Surrogate-model predictions

{"formula": "ZnCr2O4(100) [Fd-3m] on BaZnOS(010) [Cmcm]", "xc": "estimated r²SCAN+rVV10", "ideal work of separation (W_sep) [J/m^2]": 1.13}
{"formula": "Ca3WO6(010) [P2_1/c] on Cu2ZnGeSe4(001) [I-42m]", "xc": "estimated r²SCAN+rVV10", "ideal work of separation (W_sep) [J/m^2]": 0.78}
{"formula": "Fm-3m NiSi2(111) on P3m1 CuScS2(11-20)", "xc": "estimated r²SCAN+rVV10", "remark": "this method failed a lab check: work of separation", "ideal work of separation (W_sep) [J/m^2]": 1.07}
{"formula": "P-3m1 MgI2(0001) on Fm-3m Mg2Sn(111)", "xc": "estimated r²SCAN+rVV10", "ideal work of separation (W_sep) [J/m^2]": 0.21}
{"formula": "InGaN2(010) [Pmc2_1] [wurtzite (10-10)] on MgAl2O4(111) [Fd-3m]", "xc": "estimated r²SCAN+rVV10", "ideal work of separation (W_sep) [J/m^2]": 2.68}
{"formula": "TbAs(100) [Fm-3m] on BaHI(001) [P4/nmm]", "xc": "estimated r²SCAN+rVV10", "remark": "this method failed a lab check: work of separation", "ideal work of separation (W_sep) [J/m^2]": 0.3}
{"formula": "RbSmS2(10-14) [R-3m] on RbLuS2(10-14) [R-3m]", "xc": "estimated r²SCAN+rVV10", "ideal work of separation (W_sep) [J/m^2]": 1}
{"formula": "LaMg2(100) [Fd-3m] on HoTe(100) [Fm-3m]", "xc": "estimated r²SCAN+rVV10", "ideal work of separation (W_sep) [J/m^2]": 1.36}
{"formula": "Fm-3m Rb2PtCl6(111) on P-3m1 CaMg2Bi2(0001)", "xc": "estimated r²SCAN+rVV10", "ideal work of separation (W_sep) [J/m^2]": 0.61}
{"formula": "Co(10-11) [P6_3/mmc] on LaBr3(10-10) [P6_3/m]", "xc": "estimated r²SCAN+rVV10", "remark": "this method failed a lab check: work of separation", "ideal work of separation (W_sep) [J/m^2]": 0.5}
{"formula": "Y3Ge4(001) [Cmcm] on Ge2ON2(100) [Cmc2_1]", "xc": "estimated r²SCAN+rVV10", "remark": "this method failed a lab check: work of separation", "ideal work of separation (W_sep) [J/m^2]": 3.22}
{"formula": "Cu3Al(001) [Pmmn] on Mg(0001) [P6_3/mmc]", "xc": "estimated r²SCAN+rVV10", "ideal work of separation (W_sep) [J/m^2]": 2.1}
{"formula": "FePt(001) [P4/mmm] on YCu5(11-21) [P6/mmm]", "xc": "estimated r²SCAN+rVV10", "ideal work of separation (W_sep) [J/m^2]": 3.65}
{"formula": "C(0001) [P6_3/mmc] on FeRh(110) [Pm-3m]", "xc": "estimated r²SCAN+rVV10", "ideal work of separation (W_sep) [J/m^2]": 0.57}
{"formula": "Co2MnGa(100) [Fm-3m] on AgAuF4(100) [I4/mcm]", "xc": "estimated r²SCAN+rVV10", "remark": "this method failed a lab check: work of separation", "ideal work of separation (W_sep) [J/m^2]": 3.56}
{"formula": "Hf5Si3(0001) [P6_3/mcm] on ScPd3(100) [Pm-3m]", "xc": "estimated r²SCAN+rVV10", "ideal work of separation (W_sep) [J/m^2]": 4.36}